A fitted model's guesses for possibly hypothetical materials:

Compound; Symmetry; Case; Theory; Remark; Result
glassy Si–Sc–O–N (22.5 at.% Si, 17 at.% Sc, 40.5 at.% O and 20 at.% N); -; -; ML-DFT-r2SCAN; a learned potential made the glass; dielectric constant κ (static) 12
beta-hafnium oxide phosphate; -; temperature: 300 K; ML-DFT-r2SCAN; -; lattice contribution to thermal conductivity in the isotopically pure limit 6 W/m-K
Cd2SiTe4; I-4; -; ML-r2SCAN+rVV10; -; bulk modulus 33 GPa
amorphous Hf53Si37Al10 oxide; -; -; ML-DFT-r2SCAN; a learned potential made the glass; dielectric constant κ (static) 11